Estimates from a network trained on simulations for possibly hypothetical materials (not calculations):

CaIr₃O₈ in P4₂/m / ML-r2SCAN+rVV10 / estimated E_g: 0.00 eV